Surrogate-model predictions

Crystal & Symmetry & Case & Method & Remark & Result \\
\hline
monoclinic HfO2 & P21/c & In on Hf's site next to interstitial N & ML-estimated hybrid DFT (HSE06) & shallow levels aren't counted & transition level (0/-2) above E$_{v}$ 2.89 eV \\
hexagonal La$_{2}$O$_{3}$ & - & complex of Fe replacing La and Zr replacing La & estimated hybrid DFT (HSE06) & shallow levels aren't counted & transition level (-2/-4) above E$_{v}$ 5.01 eV \\
InP & - & complex of Li replacing In and an In vacancy defect & ML-predicted hybrid DFT (HSE06) & shallow levels aren't counted & double acceptor level (-1/-2) above E$_{v}$ 0.78 eV \\
HfZrO$_{4}$ & Pc & complex of Be replacing Hf and a Hf vacancy defect, long-range-ordered alloy & estimated hybrid DFT (HSE06) & shallow levels aren't counted & transition level (-4/-6) above E$_{v}$ 2.43 eV \\
β-Si$_{3}$N$_{4}$ & - & complex of B replacing Si and a native N interstitial & surrogate hybrid DFT (HSE06) & shallow levels aren't counted & transition level (-2/-4) above E$_{v}$ 4.71 eV \\
beta-Ga$_{2}$O$_{3}$ & - & complex of Mo replacing Ga and F at an interstitial site & ML-estimated hybrid DFT (HSE06) & shallow levels aren't counted & acceptor ionization energy (0/-1) 3.62 eV \\
rutile TiO$_{2}$ & - & complex of Sr replacing Ti and Na at an interstitial site & ML-hybrid DFT (HSE06) & shallow levels aren't counted & transition level (+1/-1) above E$_{v}$ 0.68 eV \\
rhombohedral LaAlO3 & R-3c & C on Al's site next to Li on La's site & ML-estimated hybrid DFT (HSE06) & shallow levels aren't counted & double donor level (+2/+1) above E$_{v}$ 0.46 eV \\
C-type Y$_{2}$O$_{3}$ & - & complex of Zn replacing Y and Cu at an interstitial site & ML-hybrid DFT (HSE06) & shallow levels aren't counted & double donor level (+2/+1) above E$_{v}$ 0.86 eV \\
monoclinic ZrO2 & P21/c & Mg on Zr's site next to a vacancy of Zr & ML-predicted hybrid DFT (HSE06) & shallow levels aren't counted & transition level (-2/-4) above E$_{v}$ 2.23 eV \\
wurtzite ZnO & P63mc & Mo on Zn's site next to Na on Zn's site & estimated hybrid DFT (HSE06) & shallow levels aren't counted & double donor level (+2/+1) above E$_{v}$ 1.28 eV \\
InGaZnO4 & P2/m & Sr on In's site next to interstitial F, an ordered alloy & estimated hybrid DFT (HSE06) & shallow levels aren't counted & acceptor ionization energy (0/-1) 0.88 eV \\
zircon (ZrSiO$_{4}$) & - & complex of Ga replacing Si and W replacing Si & ML-hybrid DFT (HSE06) & shallow levels aren't counted & double acceptor level (-1/-2) above E$_{v}$ 6.08 eV \\
cuprite (Cu$_{2}$O) & - & complex of Ca replacing Cu and Ti replacing Cu & ML-hybrid DFT (HSE06) & shallow levels aren't counted & double donor level (+2/+1) above E$_{v}$ 1.26 eV \\
cubic Sc$_{2}$O$_{3}$ & Ia-3 & complex of Co at an interstitial site and Cu at an interstitial site & ML-estimated hybrid DFT (HSE06) & shallow levels aren't counted & triple donor level (+3/+2) above E$_{v}$ 2.48 eV \\
theta-Al$_{2}$O$_{3}$ & C2/m & complex of Li replacing Al and Si replacing Al & estimated hybrid DFT (HSE06) & shallow levels aren't counted & donor level (+1/0) above E$_{v}$ 0.65 eV \\
C & Fd-3m & complex of Te on a lattice site and Na at an interstitial site & ML-predicted hybrid DFT (HSE06) & shallow levels aren't counted & acceptor ionization energy (0/-1) 4.78 eV \\
zircon-type HfSiO$_{4}$ & - & complex of a Hf vacancy defect and C at an interstitial site & surrogate hybrid DFT (HSE06) & shallow levels aren't counted & transition level (-3/-4) above E$_{v}$ 5.85 eV \\
wurtzite BeO & P6$_{3}$mc & complex of Si replacing Be and H at an interstitial site & ML-predicted hybrid DFT (HSE06) & shallow levels aren't counted & transition level (-1/-3) above E$_{v}$ 8.83 eV \\
4H-SiC & - & complex of Ge replacing C and Pt replacing Si & ML-predicted hybrid DFT (HSE06) & shallow levels aren't counted & donor level (+1/0) above E$_{v}$ 0.64 eV \\
sinoite (Si$_{2}$N$_{2}$O) & - & complex of Be replacing Si and Na replacing Si & surrogate hybrid DFT (HSE06) & shallow levels aren't counted & acceptor ionization energy (0/-1) 1.58 eV \\
AlN & - & complex of C replacing N and O at an interstitial site & surrogate hybrid DFT (HSE06) & shallow levels aren't counted & double donor level (+2/+1) above E$_{v}$ 1.28 eV \\
GaP & - & complex of Cr at an interstitial site and K at an interstitial site & ML-hybrid DFT (HSE06) & shallow levels aren't counted & donor level (+1/0) above E$_{v}$ 1.93 eV \\
zinc-blende SiGe & - & complex of O replacing Si and P replacing Si, long-range-ordered alloy & estimated hybrid DFT (HSE06) & shallow levels aren't counted & transition level (+1/-1) above E$_{v}$ 0.74 eV \\